Please note that all values here are machine-learned estimates of the indicated method's results, not actual calculations or measurements. Some random noise has been added.

Within the ML-HSE06 approximation, the neutral-pair binding energy for a pair of adjacent defects in rock-salt MgO comprising Al at an interstitial site and the S_O substitutional defect takes the value about 0.5 eV.
We consider the Al_Zr substitutional defect and interstitial Mo side by side in zircon, ZrSiO4, for which the ML-HSE06 binding energy (cost of moving the two defects far apart, all species neutral) is 5.6 eV.
When a complex of Al at a site normally held by Ga and an interstitial Co atom at nearest-neighbour separation in GaP is treated with ML-HSE06, the pair binding energy (energy of the isolated neutral defects minus that of the neutral pair) is 0.4 eV.
[ML-HSE06] The pairing energy (isolated neutral defects minus neutral pair, positive if bound) for an interstitial Ag atom directly beside Bi at a site normally held by O in bixbyite Sc2O3 is about 2.93 eV.
According to ML-HSE06, the binding energy (drop in energy from two distant neutral defects to one neutral pair) for Te substituting for As as a nearest neighbour of interstitial Cr in GaAs (F-43m) equals 0.4 eV.
Evaluating the neutral-pair binding energy for a single Al interstitial as a nearest neighbour of interstitial Ru in wurtzite GaN with ML-HSE06 gives 1.0 eV.
[ML-HSE06] The association energy (energy released on pairing, with all species neutral) for one Zn atom in an interstitial position with the C_i defect as its nearest neighbour in La2O3 is about 3.9 eV.
For one H atom in place of a host N atom directly beside an extra Au atom between lattice sites in bulk hexagonal BN, the ML-HSE06 defect binding energy (pair and separate parts all uncharged, positive means bound) is 4.20 eV.
Checked the ML-HSE06 pair stabilization energy (energy saved by combining two neutral defects into a neutral complex) for zinc-blende ZnS with one Zr atom in place of a host Zn atom sitting right next to Na at a site normally held by Zn and got 4.2 eV.
If ML-HSE06 is used for the Zn_i defect paired with one Au atom in an interstitial position at nearest-neighbour distance in SiC (P63mc), the resulting defect-pair binding energy (all species neutral, positive for attraction) is 2.5 eV.
We consider the first-neighbour pair formed by a single O interstitial and an interstitial Ta atom in ZnO, for which the ML-HSE06 binding energy (neutral pair relative to its separate neutral parts, positive if bound) is about 4.1 eV.
Density functional theory with ML-HSE06 puts the defect-pair binding energy for Se substituting for O paired with the P_Si substitutional defect at nearest-neighbour distance in ZrSiO4 (I41/amd) (remark: all defects neutral) at about 0.2 eV.
With exchange and correlation described by ML-HSE06, the pair binding energy (energy of the isolated neutral defects minus that of the neutral pair) for Co substituting for Zr and Pt on the Zr sublattice on neighbouring sites in monoclinic ZrO2 is 0.64 eV.
Entry for the As_In substitutional defect and the Sn_In substitutional defect side by side in bixbyite In2O3: ML-HSE06 pair dissociation energy (energy needed to split the neutral pair into isolated neutral defects) = -0.2 eV.
For a complex of a single H interstitial and interstitial C at nearest-neighbour separation in rutile GeO2, we find the ML-HSE06 complex binding energy (sum of the two neutral formation energies minus that of the neutral pair) to be 1.5 eV.
For substitutional Sb on the As site adjacent to Ga on the Al sublattice in AlAs, the binding energy (separated minus paired, all defects neutral) expected from ML-HSE06 is 0.5 eV.
